{"formula": "MgTl16Sn8Hg7S32", "sg": "I-42m, no. 121", "xc": "ML-r2SCAN+rVV10 and r2SCAN", "highest transverse thin-film piezoelectric coefficient e31,f [C/m2]": 0.46}
{"formula": "MgBeGe2As4", "sg": "I-4, no. 82", "xc": "ML-r2SCAN+rVV10 and r2SCAN", "highest transverse thin-film piezoelectric coefficient e31,f [C/m2]": 0.086}
{"formula": "Ca2ScGaS5", "sg": "Cmc2_1, no. 36", "xc": "ML-r2SCAN+rVV10 and r2SCAN", "highest transverse thin-film piezoelectric coefficient e31,f [C/m2]": 0.300}
{"formula": "NaSrP", "sg": "P-62m, no. 189", "xc": "ML-r2SCAN+rVV10 and r2SCAN", "highest transverse thin-film piezoelectric coefficient e31,f [C/m2]": 0.137}